Machine-learning estimates for materials that may not exist:

With ML-DFT-r2SCAN, we obtain for KZnSr3F9 (space group P-6c2) (at 300 K) a κph with boundary scattering for 100 nm grains of 1.32 W/m-K. With ML-DFT-r2SCAN, we obtain for orthorhombic Fe3O2F5 (space group Pnma) (for T = 300 K) a κph with boundary scattering for 100 nm grains of 3.61 W/m-K. Calculations on orthorhombic Gd7TbO12 (space group I212121) (for T = 300 K) with ML-DFT-r2SCAN yield a κph with boundary scattering for 100 nm grains of 4.33 W/m-K. Calculations on monoclinic Sr9Li3NbO24 (space group C2/m) (for T = 300 K) with ML-DFT-r2SCAN yield a κph with boundary scattering for 100 nm grains of 1.53 W/m-K. Calculations on monoclinic K15B3H8O8 (space group C2/c) (for T = 300 K) with ML-DFT-r2SCAN yield a κph with boundary scattering for 100 nm grains of 0.87 W/m-K. Calculations on BaAl2HfO6 (space group C2) (at 300 K) with ML-DFT-r2SCAN yield a κph with boundary scattering for 100 nm grains of 2.22 W/m-K. Calculations on tetragonal ErGd2O4I (space group P4/mmm) (for T = 300 K) with ML-DFT-r2SCAN yield a κph with boundary scattering for 100 nm grains of 4.4 W/m-K. Calculations on cubic Ca2FeNbO6 (space group Fm-3m) (for T = 300 K) with ML-r2SCAN+U yield a κph with boundary scattering for 100 nm grains of 3.20 W/m-K. Calculations on tetragonal Ca2PtN2 (space group I4/mmm) (for T = 300 K) with ML-DFT-r2SCAN yield a κph with boundary scattering for 100 nm grains of 6.1 W/m-K. Calculations on tetragonal ordered MgSe0.5S0.5 (space group I-42d) (for T = 300 K) with ML-r2SCAN+rVV10 yield a κph with boundary scattering for 100 nm grains of 6.9 W/m-K. Calculations on triclinic ordered BaSr0.5Ca0.5Mg0.5Zn0.5As2 (space group P-1) (for T = 300 K) with ML-r2SCAN+rVV10 yield a κph with boundary scattering for 100 nm grains of 1.13 W/m-K. With ML-DFT-r2SCAN, we obtain for triclinic BePtF6 (space group P-1) (for T = 300 K) a κph with boundary scattering for 100 nm grains of 4.10 W/m-K. With ML-r2SCAN+U, we obtain for tetragonal Lu3Cu8O16 (space group P-4) (for T = 300 K) a κph with boundary scattering for 100 nm grains of 3.78 W/m-K. Calculations on FrGdO2 (space group Pbcm) (at 300 K) with ML-DFT-r2SCAN yield a κph with boundary scattering for 100 nm grains of 3.23 W/m-K. Calculations on rhombohedral sodium antimony hexafluoride (space group R-3) (for T = 300 K) with ML-DFT-r2SCAN yield a κph with boundary scattering for 100 nm grains of 1.03 W/m-K. With ML-DFT-r2SCAN, we obtain for orthorhombic Ba2SrMoN4 (space group Fddd) (for T = 300 K) a κph with boundary scattering for 100 nm grains of 0.85 W/m-K. With ML-DFT-r2SCAN, we obtain for cubic Sr6ZrO8 (space group Fm-3m) (for T = 300 K) a κph with boundary scattering for 100 nm grains of 2.97 W/m-K. With ML-DFT-r2SCAN, we obtain for orthorhombic K2LaSb3O10 (space group Pnn2) (for T = 300 K) a κph with boundary scattering for 100 nm grains of 1.78 W/m-K. Calculations on LiZnSi4PN8 (space group P-1) (at 300 K) with ML-DFT-r2SCAN yield a κph with boundary scattering for 100 nm grains of 10.4 W/m-K. With ML-DFT-r2SCAN, we obtain for cubic RhPSe (space group P213) (for T = 300 K) a κph with boundary scattering for 100 nm grains of 15.6 W/m-K. With ML-DFT-r2SCAN, we obtain for orthorhombic TmAgS2 (space group P212121) (for T = 300 K) a κph with boundary scattering for 100 nm grains of 0.76 W/m-K. With ML-DFT-r2SCAN, we obtain for monoclinic AgRu(PO4)2 (space group C2/m) (for T = 300 K) a κph with boundary scattering for 100 nm grains of 2.47 W/m-K. Calculations on triclinic NaGaBrCl3 (space group P1) (for T = 300 K) with ML-r2SCAN+rVV10 yield a κph with boundary scattering for 100 nm grains of 0.46 W/m-K. Calculations on hexagonal RbAl2O4 (space group P63) (for T = 300 K) with ML-DFT-r2SCAN yield a κph with boundary scattering for 100 nm grains of 1.64 W/m-K. With ML-DFT-r2SCAN, we obtain for monoclinic Sr2AsScO6 (space group P21/c) (for T = 300 K) a κph with boundary scattering for 100 nm grains of 3.04 W/m-K. With ML-r2SCAN+rVV10, we obtain for orthorhombic AuS2F (space group C2221) (for T = 300 K) a κph with boundary scattering for 100 nm grains of 1.95 W/m-K. Calculations on BaV4Mo5W3O32 (space group Pmm2) (at 300 K) with ML-r2SCAN+U yield a κph with boundary scattering for 100 nm grains of 2.41 W/m-K. With ML-r2SCAN+U, we obtain for Mn2AlVNiO7 (space group P21/m) (at 300 K) a κph with boundary scattering for 100 nm grains of 3.75 W/m-K. With ML-DFT-r2SCAN, we obtain for tetragonal Ag2MnSnS4 (space group I-42m) (for T = 300 K) a κph with boundary scattering for 100 nm grains of 0.75 W/m-K. Calculations on tetragonal BeGa2S4 (space group I-42m) (for T = 300 K) with ML-r2SCAN+rVV10 yield a κph with boundary scattering for 100 nm grains of 9.1 W/m-K. With ML-DFT-r2SCAN, we obtain for MgZnTi2O6 (space group C2/c) (at 300 K) a κph with boundary scattering for 100 nm grains of 3.97 W/m-K. With ML-DFT-r2SCAN, we obtain for orthorhombic ordered Ba1.5Sr1.5MgIrO6 (space group F222) (for T = 300 K) a κph with boundary scattering for 100 nm grains of 1.75 W/m-K.